Estimates, from a fitted model

Columns: ML-estimated band gap E_g [electronvolts]; ML-estimated formation energy [eV atom⁻¹]; ML-estimated static dielectric constant ε(0); ML-estimated bulk modulus K [GPa]; ML-estimated highest phonon frequency [cm⁻¹]
Li<sub>4.76</sub>Ga<sub>0.24</sub>TeO<sub>6</sub>: 4.64, -2.0, 10.3, 87, 720
BaY<sub>2</sub>O<sub>4</sub>: 5.22, -3.7, 18.0, 119, 600
AgSnInS<sub>4</sub>: 1.57, -0.56, 14.7, 62, 350
ScAgS<sub>3</sub>: 1.64, -1.1, 16.3, 63, 410
CrCoGd<sub>2</sub>O<sub>6</sub>: 1.38, -2.9, 17.8, 168, 650
Gd<sub>1.8</sub>Lu<sub>0.2</sub>Hf<sub>2</sub>O<sub>7</sub>: 5.12, -3.8, 32.2, 171, 790
Cd<sub>5</sub>S<sub>3</sub>Br<sub>4</sub>: 2.89, -0.9, 11.5, 30.9, 290
Sb<sub>2</sub>S<sub>0.11</sub>Se<sub>2.89</sub>: 1.16, -0.26, 83, 29.7, 250
CaBi<sub>2</sub>S<sub>4</sub>: 1.21, -0.9, 45.2, 38.3, 290
AgCoSe<sub>2</sub>: 0.42, -0.29, 15.2, 73, 270
ZnSmRbSe<sub>3</sub>: 2.46, -1.6, 11.3, 27.7, 230
Fe<sub>0.02</sub>Pb<sub>0.98</sub>O<sub>1.968</sub>: 1.68, -1.0, 18.8, 150, 660
Ba<sub>3</sub>Sn<sub>1.29</sub>Bi<sub>1.71</sub>Se<sub>8</sub>: 1.20, -1.2, 31.9, 39.9, 220
Ga<sub>1.99</sub>Cr<sub>0.01</sub>O<sub>3</sub>: 4.80, -2.3, 11.2, 190, 770
CsSiTa0.98Sb0.02Se5: 1.59, -0.9, 16.1, 20.7, 500
Cccm Cs<sub>2</sub>CdSe<sub>2</sub>H<sub>4</sub>O<sub>2</sub>: 3.13, -1.0, 7.7, 15.9, 2300